Surrogate-model predictions

- Y(0001) coating on ZrSi(210): surrogate r²SCAN+rVV10 (remark: this method has passed no lab check, and failed one on pairs that react) interfacial work of separation 2.5 J/m^2
- Pm-3m BaMoO3(111) on Pm-3m NbRh3(111): surrogate r²SCAN+rVV10 interfacial work of separation 4.35 J/m^2
- film of rhombohedral Ba₃As₂O₈(0001) on hexagonal K₃P(0001): surrogate r²SCAN+rVV10 interfacial work of separation 0.99 J/m^2
- film of body-centered cubic W(110) on orthorhombic LaGaO₃(100): surrogate r²SCAN+rVV10 (remark: this method failed a lab check: work of separation) interfacial work of separation 2.4 J/m^2
- film of cubic Cu₃Au(110) on cubic LuNiSb(110): surrogate r²SCAN+rVV10 (remark: this method failed a lab check: work of separation) interfacial work of separation 2.38 J/m^2
- film of hexagonal Hf₂S(101̄2) on orthorhombic P(010): surrogate r²SCAN+rVV10 (remark: this method failed a lab check: work of separation) interfacial work of separation 2.82 J/m^2
- Pm-3m Cu3Au(100) on P63/mmc Ti2GaN(0001): surrogate r²SCAN+rVV10 interfacial work of separation 4.56 J/m^2
- film of layered perovskite Ca₃Ti₂O₇(110) on scheelite-type CaWO₄(001): surrogate r²SCAN+rVV10 interfacial work of separation 0.99 J/m^2
- Pbcn Mo2C(010) on P63/mmc Mg(10-11): surrogate r²SCAN+rVV10 interfacial work of separation 3.1 J/m^2
- film of matlockite-type BaHCl(001) on rhombohedral KNdTe₂(101̄1): surrogate r²SCAN+rVV10 interfacial work of separation 0.24 J/m^2
- film of cubic TiW(100) [bcc (100)] on hexagonal YB₂(101̄0): surrogate r²SCAN+rVV10 interfacial work of separation 7.26 J/m^2
- film of hexagonal Hf₅Si₃(0001) on cubic LaNi₂(111): surrogate r²SCAN+rVV10 interfacial work of separation 3.39 J/m^2
- film of cubic HfC(100) on tetragonal MoSi₂(101): surrogate r²SCAN+rVV10 interfacial work of separation 2.53 J/m^2
- film of L12 ScRh₃(110) on hexagonal WN(101̄2): surrogate r²SCAN+rVV10 interfacial work of separation 4.94 J/m^2
- Fm-3m ZrC(100) on Fm-3m HfB12(100): surrogate r²SCAN+rVV10 interfacial work of separation 3.27 J/m^2
- film of CaCu5-type YCo₅(0001) on cubic GeTe(110): surrogate r²SCAN+rVV10 (remark: this method failed a lab check: work of separation) interfacial work of separation 2.31 J/m^2
- I4/mcm Nb5Si3(110) on Fm-3m LaBi(100): surrogate r²SCAN+rVV10 interfacial work of separation 1.95 J/m^2
- Pnnm FeAs2(001) on Pnma CaZrO3(001): surrogate r²SCAN+rVV10 interfacial work of separation 1.31 J/m^2
- F-43m GaAs(111)B on P-3m1 Mg3Sb2(0001): surrogate r²SCAN+rVV10 interfacial work of separation 1.29 J/m^2
- P-3m1 MgBr2(0001) on F-43m GaN(111)A: surrogate r²SCAN+rVV10 interfacial work of separation 0.27 J/m^2
- film of tetragonal Si₃Ge(110) [diamond structure (100)] on tetragonal Sr₂ZnN₂(001): surrogate r²SCAN+rVV10 interfacial work of separation 2.06 J/m^2
- film of monoclinic Pt₃Si(101̄) on cubic CuBr(110): surrogate r²SCAN+rVV10 (remark: this method failed a lab check: work of separation) interfacial work of separation 1.06 J/m^2
- film of hexagonal WN(101̄0) on trigonal NiTe₂(0001): surrogate r²SCAN+rVV10 interfacial work of separation 0.49 J/m^2
- film of tetragonal Hf₂Ge(101) on orthorhombic Pd₇Se₄(100): surrogate r²SCAN+rVV10 interfacial work of separation 3.29 J/m^2
- film of orthorhombic HfSi(001) on orthorhombic Zr₂Se(110): surrogate r²SCAN+rVV10 interfacial work of separation 3.32 J/m^2
- P42/mnm RuO2(101) on I4/mcm Hf2Ge(112): surrogate r²SCAN+rVV10 interfacial work of separation 5.07 J/m^2
- film of Mn5Si3-type Ti₅Si₃(101̄0) on cubic PbSe(100): surrogate r²SCAN+rVV10 (remark: this method failed a lab check: work of separation) interfacial work of separation 2.37 J/m^2
- Ca(111) coating on MgF₂(100): surrogate r²SCAN+rVV10 (remark: this method failed a lab check: a work of adhesion's change between two substrates) interfacial work of separation 0.49 J/m^2
- film of orthorhombic Cr₃C₂(001) on hexagonal Li₃P(101̄0): surrogate r²SCAN+rVV10 (remark: this method failed a lab check: work of separation) interfacial work of separation 1.54 J/m^2
- film of cubic RbBr(100) on cubic SrN₂O₆(100): surrogate r²SCAN+rVV10 interfacial work of separation 0.2 J/m^2
- film of monoclinic ZnSiO₃(110) on K2NiF4-type Ba₂ZrS₄(001): surrogate r²SCAN+rVV10 interfacial work of separation 0.84 J/m^2
- film of tetragonal Zr₅Te₄(100) on K2NiF4-type Ba₂ZrS₄(001): surrogate r²SCAN+rVV10 (remark: this method failed a lab check: work of separation) interfacial work of separation 0.5 J/m^2